Estimates for ideal, clean interfaces

estimated r²SCAN+rVV10 run on Ibam Ba2ZnAs2(110) on Pnma Ca2Si(001) finished: work of separation W_sep = 0.9 J/m²
estimated r²SCAN+rVV10 run on Zr5Al3C (10-10) grown on HfH2 (101) finished: work of separation W_sep = 2.5 J/m²
estimated r²SCAN+rVV10 run on F-43m AlSb(110) on Fm-3m Mg2Si(110) finished: work of separation W_sep = 1.6 J/m²
estimated r²SCAN+rVV10 run on PtGe (101) grown on YSi (010) finished: work of separation W_sep = 3 J/m²
estimated r²SCAN+rVV10 run on Fe3Al2Si4 (010) grown on V6Si5 (010) finished: work of separation W_sep = 3.8 J/m²
estimated r²SCAN+rVV10 run on Mo3Ga (110) grown on AgGaTe2 (110) (remark: this method failed a lab check: work of separation) finished: work of separation W_sep = 2.8 J/m²
estimated r²SCAN+rVV10 run on Hf (0001) grown on InSe (0001) (P6_3/mmc) (remark: this method failed a lab check: work of separation) finished: work of separation W_sep = 1.8 J/m²
estimated r²SCAN+rVV10 run on VRh3 (110) grown on CdZnTe2 (112) [zincblende (110)] (remark: this method failed a lab check: work of separation) finished: work of separation W_sep = 2.2 J/m²
estimated r²SCAN+rVV10 run on Mg (0001) grown on OsAl2 (001) (remark: this method failed a lab check: work of separation) finished: work of separation W_sep = 1.8 J/m²
estimated r²SCAN+rVV10 run on AlTi4N3 (0001) grown on Pd7Se4 (100) finished: work of separation W_sep = 4.2 J/m²
estimated r²SCAN+rVV10 run on ZrIr3 (111) grown on MoSi2 (001) finished: work of separation W_sep = 4.4 J/m²
estimated r²SCAN+rVV10 run on monoclinic HfZrO4 (001) [ferroelectric hafnia (100)] grown on c-BN (100) finished: work of separation W_sep = 5.1 J/m²
estimated r²SCAN+rVV10 run on I4/mcm TiSb2(101) on Fm-3m Xe(100) (remark: this method failed a lab check: work of separation) finished: work of separation W_sep = 0.2 J/m²
estimated r²SCAN+rVV10 run on Pm-3m TmMg(110) on P63/mmc MoS2(0001) (remark: this method failed a lab check: work of separation) finished: work of separation W_sep = 1.6 J/m²
estimated r²SCAN+rVV10 run on HfTe2 (0001) grown on Pd (100) finished: work of separation W_sep = 1.5 J/m²
estimated r²SCAN+rVV10 run on TmAu (111) grown on Tb (0001) finished: work of separation W_sep = 2.6 J/m²